* NaSi2N3 (space group Cmc21), Dy on Na's site, in the growth that favours it most: ML-r²SCAN with HSE06 band edges (remark: further charges may be stable) defect formation enthalpy with the Fermi energy at midgap 2.07 eV
* ordered In₀.₇₅Al₀.₂₅Sb (space group P-43m, No. 215), Be in an interstitial position: an ML model of the study of a defect (r²SCAN+rVV10, against HSE06's band edges) (remark: further charges may be stable) defect formation energy at mid-gap under the most favorable growth conditions 1.94 eV
* CaBi₆V₄O₂₀ (space group P-1, No. 2), As in an interstitial position, defect formation energy minimized over growth conditions: ML-r²SCAN with HSE06 band edges (remark: further charges may be stable) defect formation enthalpy with the Fermi energy at midgap 1.48 eV
* Sc2In4O9 (space group P-3c1), interstitial Cu: an ML model of the study of a defect (r²SCAN, against HSE06's band edges) (remark: further charges may be stable) defect formation energy at mid-gap under the most favorable growth conditions 1.49 eV